Surrogate-model predictions

Fm-3m Yb(100)/Pnma CaH2(011) interface / ML-r2SCAN+rVV10 (remark: this method failed a lab check: work of separation) / ideal work of separation (W_sep): 1.1 J m⁻²
P213 FeSi(100)/Fm-3m NaF(100) interface / ML-r2SCAN+rVV10 / ideal work of separation (W_sep): 0.7 J m⁻²
P63/mmc CrSb(0001) on F-43m SiC(110) / ML-r2SCAN+rVV10 (remark: this method failed a lab check: work of separation) / ideal work of separation (W_sep): 2.5 J m⁻²
I-42d CuInS2(110) on P63/mmc TlInS2(0001) / ML-r2SCAN+rVV10 / ideal work of separation (W_sep): 0.3 J m⁻²
Cmc21 Ge2ON2(110)/P21 AsS2(100) interface / ML-r2SCAN+rVV10 / ideal work of separation (W_sep): 1 J m⁻²
P-6m2 MoC(10-10)/P6/mmm YSi2(10-11) interface / ML-r2SCAN+rVV10 / ideal work of separation (W_sep): 2.8 J m⁻²
P63/mmc Ti3SiC2(0001)/Fm-3m ThO2(111) interface / ML-r2SCAN+rVV10 (remark: this method failed a lab check: work of separation) / ideal work of separation (W_sep): 2 J m⁻²
Al(001) in contact with TiSi2(010) (C49 structure) / ML-r2SCAN+rVV10 (remark: this method has passed no lab check, and failed one on pairs that react) / separation work: 2.7 J m⁻²
Fm-3m YP(100)/R-3m Ca2PI(10-14) interface / ML-r2SCAN+rVV10 (remark: this method failed a lab check: work of separation) / ideal work of separation (W_sep): 0.6 J m⁻²
P-62m Pd2Si(11-21)/R-3 La4Ti3O12(01-12) interface / ML-r2SCAN+rVV10 (remark: this method failed a lab check: work of separation) / ideal work of separation (W_sep): 1.3 J m⁻²
Pm-3m Ni3Si(111)/P4/nmm PbBrF(001) interface / ML-r2SCAN+rVV10 (remark: this method failed a lab check: work of separation) / ideal work of separation (W_sep): 0.6 J m⁻²
Fd-3m NdMg2(110)/P-3m1 HfS2(0001) interface / ML-r2SCAN+rVV10 (remark: this method failed a lab check: work of separation) / ideal work of separation (W_sep): 1.4 J m⁻²
Fm-3m YSe(100)/Fm-3m Au(111) interface / ML-r2SCAN+rVV10 / ideal work of separation (W_sep): 2 J m⁻²
Fd-3m LuIr2(110) on Fm-3m Ni(110) / ML-r2SCAN+rVV10 / ideal work of separation (W_sep): 3.9 J m⁻²
Fm-3m Cu(111)/I4/mmm Sm2O2Te(103) interface / ML-r2SCAN+rVV10 (remark: this method failed a lab check: work of separation) / ideal work of separation (W_sep): 1.2 J m⁻²
Fm-3m PbSe(100)/R3m Ga3PO7(11-20) interface / ML-r2SCAN+rVV10 / ideal work of separation (W_sep): 1.6 J m⁻²
CuAu(101) on B-ended AlB2(0001) (aluminium diboride structure) / ML-r2SCAN+rVV10 (remark: this method has passed no lab check, and failed one on pairs that react) / separation work: 2.4 J m⁻²
I-43d Cu15Si4(110)/P-3m1 Co2AlSi2(11-20) interface / ML-r2SCAN+rVV10 / ideal work of separation (W_sep): 3.1 J m⁻²
Pnma TiB(101)/P63/mmc ZrNi3(10-11) interface / ML-r2SCAN+rVV10 / ideal work of separation (W_sep): 4.9 J m⁻²
Fm-3m KH(110)/I4/mcm BaTe2(112) interface / ML-r2SCAN+rVV10 / ideal work of separation (W_sep): 0.7 J m⁻²
Pm-3m TiRe(111)/Fm-3m CoSi2(111) interface / ML-r2SCAN+rVV10 / ideal work of separation (W_sep): 5 J m⁻²
P6/mmm SrPd5(11-21)/Pbcn Mo2C(010) interface / ML-r2SCAN+rVV10 / ideal work of separation (W_sep): 3.7 J m⁻²
Pnma PtGe(001)/P63/mmc Ti(0001) interface / ML-r2SCAN+rVV10 / ideal work of separation (W_sep): 3.8 J m⁻²
P4/mmm MnPt(101)/C2/m TaSb2(20-1) interface / ML-r2SCAN+rVV10 / ideal work of separation (W_sep): 2.2 J m⁻²
Pm-3m YB6(110)/Pna21 BiInO3(100) interface / ML-r2SCAN+rVV10 (remark: this method failed a lab check: work of separation) / ideal work of separation (W_sep): 2.4 J m⁻²
P4/mmm Ba2Nb5O9(001) on P42/nmc Zn3P2(001) / ML-r2SCAN+rVV10 (remark: this method failed a lab check: work of separation) / ideal work of separation (W_sep): 0.9 J m⁻²
Pt(111) on PtSi(111) (MnP structure) / ML-r2SCAN+rVV10 (remark: this method has passed no lab check, and failed one on pairs that react) / separation work: 3.7 J m⁻²
Fm-3m Rh(111)/Fm-3m Ca(110) interface / ML-r2SCAN+rVV10 / ideal work of separation (W_sep): 3 J m⁻²
Im-3m Mo(100)/I41md NbAs(101) interface / ML-r2SCAN+rVV10 / ideal work of separation (W_sep): 4 J m⁻²
P63/mmc Tl(10-11)/Pmmn RuB2(110) interface / ML-r2SCAN+rVV10 / ideal work of separation (W_sep): 1.6 J m⁻²
P41212 SiO2(001)/R-3 CrGeTe3(0001) interface / ML-r2SCAN+rVV10 / ideal work of separation (W_sep): 0.5 J m⁻²
P63/mmc Zr2InN(10-10)/P63/mmc Co(0001) interface / ML-r2SCAN+rVV10 / ideal work of separation (W_sep): 2.3 J m⁻²